1. tungsten (W), Ir at infinite dilution: ML-DFT (r2SCAN) enthalpy of solution from the pure element 0.73 eV